compound & symmetry & theory & remark & result \\
\hline
tetragonal W$_{16}$In$_{8}$VTi$_{7}$ & I4/mmm, #139 & ML-r2SCAN meta-GGA & - & interband ε2 (1 eV) 36.6 \\
Ag3ScF6 & R-3c & ML-r2SCAN meta-GGA & - & strongest infrared line's intensity 839 km/mol \\
orthorhombic Ga$_{2}$Ru$_{3}$Ge & Cmmm, #65 & ML-r2SCAN meta-GGA & - & daylight through a 10 nm film 38.0 % \\
orthorhombic YErO$_{3}$ & Ibca, #73 & ML-r2SCAN meta-GGA & 4f moments left out & net magnetic moment 0.000 μB/atom \\
triclinic AgI$_{2}$Br$_{3}$F$_{18}$ & P$\bar{1}$, #2 & ML-HSE06 hybrid DFT & - & reflectance below the gap 0.0569 \\
In0.5Al0.5As0.5625Sb0.4375/In0.8125Al0.125Ga0.0625As0.875Sb0.125 on InAs(001) & - & ML-HSE06+SOC & - & predicted first layer's gap 1.03 eV \\
rhombohedral Pd$_{2}$Ni$_{3}$ & R$\bar{3}$m, #166 & ML-r2SCAN meta-GGA & - & predicted band gap with spin-orbit coupling 0.00 eV \\
monoclinic SrBaGeS$_{4}$ & P2$_{1}$/m, #11 & ML-r2SCAN and r2SCAN+rVV10 & - & electronic polarisability 23.4 Å³ per formula unit \\